Approximate values from a learned model for known or invented materials

We ran ML-r2SCAN with hybrid band edges on an a-Ga2Ti2O7/InAs stack (remark: a learned potential made the glass; this method failed a lab check) and found that its ΔE_c (Ga2Ti2O7 relative to InAs) is 2.31 eV.

When VFeWSn (F-43m) is calculated with ML-r2SCAN meta-GGA, the G is 73 GPa.

We ran ML-r2SCAN+rVV10 on the (011) face of lanthanum thallium sulfide (La4TlS2) (Cmcm, no. 63) and found that its surface energy is 0.99 J/m^2.

We ran ML-r2SCAN meta-GGA on GeSb2 (P-421m, no. 113) and found that its bulk modulus is 24.2 GPa.

We ran ML-HSE06+SOC on the Si1−xGex (x = 0.71875)/Ge1−xSnx (x = 0.09375) heterojunction, pseudomorphic on Si0.84375Ge0.15625(001) (remark: this method failed a lab check) and found that its ΔE_v (Si0.28125Ge0.71875 relative to Ge0.90625Sn0.09375) is -0.51 eV.

When the Fm-3m Ag(100)/Pmc21 InGaN2(010) [wurtzite (10-10)] interface is calculated with ML-r2SCAN+rVV10 with HSE06 band edges (remark: this method failed a lab check), the electron Schottky barrier is 0.38 eV.

When the (211) face of samarium indium carbide (Sm3InC) (Pm-3m, no. 221) is calculated with ML-r2SCAN meta-GGA, the electron work function is 2.58 eV.

When amorphous Al68Sb28Ta4 oxide is calculated with ML-HSE06 hybrid DFT (remark: a learned potential made the glass), the predicted E_gap (incl. tail states) is 4.40 eV.